# Surrogate-model predictions for materials that may not exist

ML-r2SCAN meta-GGA run on Cd₃Zn₂TeSe₄(100) slab [Imm2, orthorhombic] finished: ionization potential = 5.75 eV
ML-r2SCAN meta-GGA run on dibarium stannate(001) slab [Pbca, orthorhombic] finished: ionization potential = 3.88 eV
ML-r2SCAN meta-GGA run on TlHf₉TaO₂₁(110) slab [P1̄, triclinic] finished: ionization potential = 6.16 eV
ML-r2SCAN meta-GGA run on Tl₂Si₂AsPO₁₂(21̄1̄2) slab [P312, trigonal] finished: ionization potential = 7.44 eV
ML-r²SCAN+rVV10 run on Zn₂SiSe₄(101) slab [I4̄2m, tetragonal] finished: ionization potential = 6.13 eV
ML-r2SCAN meta-GGA run on TlCaReO₅(112) slab [Cmcm, orthorhombic] finished: ionization potential = 6.40 eV
ML-r2SCAN meta-GGA run on KBa₃RhO₆(112̄0) slab [R3̄c, rhombohedral] finished: ionization potential = 2.37 eV
ML-r²SCAN+U run on Ti₂FeSbO₇(010) slab [Imma, orthorhombic] finished: ionization potential = 5.66 eV